Estimates, from a fitted model

compound | ML-estimated volume per atom [Å³]
TaSb4HO12 [No. 2] 12.46
CsH6C4N2Cl 13.02
YSClO4 16.64
LiTiCoO4 [No. 74] 9.83
ordered RbSnBr1.5Cl1.5 [No. 221] 35.1
La6S4BrAs3 26.8
GeBi5.4Sb0.6Te10 [No. 166] 32.5
HoTeF 22.6
Hf6Sn23Pd12 20.6
Sr4GeAs4 29.0
Dy2H4S4C6Cl5 19.02
NaSnSe3 27.9
C2NS2I3 28.2
Ba3Ge2Sb4 35.1
RbBeF3 16.19
Mn2H16C4SO15 [C2/c] 9.39
La1.97Ba0.03CoO4 [No. 64] 13.70
DyRhO3 11.38
C5H5POCr2 10.99
Au5Ce4I2 [No. 65] 27.0
YGe3I9 38.2
Na4MnSe4 [No. 2] 25.0
Ce2SbN2 20.7
Al2Ge3Ni3O12 9.78